Estimates from a network trained on simulations for known or invented materials (not simulated directly).

At the ML-r²SCAN level, C14H10BrNO2 (P-1) shows a real part of the refractive index of 1.8.

According to ML-r²SCAN, Pt<sub>2</sub>Au<sub>3</sub> (#15) has a Poisson's ratio ν of 0.41.

According to ML-r²SCAN, LaAgO3 (Pbcm) has a position of the strongest infrared absorption band of 489 1/cm.

According to ML-r2SCAN+rVV10, ZrH<sub>2</sub> (101) (I4/mmm)/Cu<sub>3</sub>TaSe<sub>4</sub> (110) (P-43m) has a shortest distance across the interface of 1.9 Å.

At the ML-r2SCAN+rVV10 level, Re (0001) deposited on TiSi<sub>2</sub> (111) (C54 structure) (remark: this method failed a lab check) shows a wetting angle of 73 degrees.

According to ML-r2SCAN+rVV10, Ge<sub>2</sub>SbTe<sub>4</sub> (#12) has a mean imaginary part of the interband dielectric function from 800 to 2500 nm of 18.

According to ML-r²SCAN, YSn<sub>2</sub>Ga (#62) (remark: probably metallic, and in good metals electrons carry most of the heat) has a κ<sub>L</sub>,min of 0.55 W m⁻¹ K⁻¹.

According to ML-r²SCAN, ScMg<sub>2</sub>Au<sub>2</sub>Ga<sub>2</sub> (#166) has a plasmonic figure of merit −ε′/ε″ at 633 nm of 0.1.

According to ML-r2SCAN+rVV10, C<sub>8</sub>H<sub>16</sub>Sr<sub>2</sub>O<sub>14</sub> (#2) has a universal elastic anisotropy index of 3.

At the ML-r²SCAN level, Co<sub>2</sub>CuIn<sub>7</sub> (#139) shows a v<sub>l</sub> of 3.9 km s⁻¹.

At the ML-r²SCAN level, Ba2Pd3ZnGa4 (P-4m2) shows a universal elastic anisotropy index of 3.

At the ML-r²SCAN level, CaIrSi2 (R-3m) shows a spectral reflectance R(λ) at 633 nm of 48 %.